Approximate values: calculated results with some random noise added.

Applied to Snᵢ migration in β-gallium sesquioxide (C2/m, q = +4) (remark: r2SCAN's barrier changed by +0.36 eV from the smaller supercell to the larger, so it may not be converged in the cell's size; In r2SCAN a form with the displaced host atom further from the guest, or the host further rearranged, lies up to 0.5 eV below the lowest compact form), approximate r2SCAN gives the upper-bound migration barrier for 2D percolation within the (1 0 0) plane as 2.43 eV.
If you need the segregation energy at the most favorable site for W in Au at 650 K, approximate r2SCAN gives -0.23 eV.
The value we adopt for the approximate PBE0 (+/0) CTL above the VBM of the yttrium–scandium complex (Y_Hf–Sc_Hf) in ordered Hf₀.₅Zr₀.₅O₂ (Pc, ordered alloy) (remark: the host may rearrange around Sc_Hf–Y_Hf(+1)) is about 0.58 eV.
Method: approximate HSE06; property: ΔE_m for 3D migration; structure: Br migration by the interstitial mechanism in YOF (R-3m, rhombohedral, charge +1); value: 1.66 eV.
In the case of the vacancy–carbon complex (v_O–C_N) in sinoite (disilicon dinitride oxide), the complex binding energy (neutral pair from neutral constituents, energy cost of separating the pair) from approximate HSE06 is 0.64 eV.
For the energy of segregation from the bulk for C-doped a-Ti₀.₆₂(Si,Ge)0.38/Si₀.₅Ge₀.₅ contact sample 1 (dopant on Si site 1, plane 4, coordination: 2 Ge + 2 Si), the approximate r2SCAN (VASP, relaxed, k points: 4) value is 0.0 eV.
If you need the energy of the lowest-lying structure found with net charge +1 and pair distance 4.56 Å, referenced to the closest pair for the magnesium–indium complex (Mg_Zn–In_Zn) in wurtzite zinc monoxide (P6₃mc), approximate r2SCAN gives about 0.0 eV.
Approximate r2SCAN puts the upper bound to the energy barrier for migration in three dimensions for Znᵢ migration in rutile tin(IV) oxide (P4₂/mnm, q = +2) (remark: The lowest form's or the saddle's largest moves, in the smaller cell and then in HSE06, add up to over 0.8 Å, so HSE06's value is less sure) at about 2.3 eV.
For Siᵢ migration in zinc-blende ZnS (F4̄3m, q = +4) (remark: In r2SCAN a form with the displaced host atom further from the guest, or the host further rearranged, lies up to 0.5 eV below the lowest compact form), we find the approximate r2SCAN ΔE_m for 3D migration to be 2.15 eV.
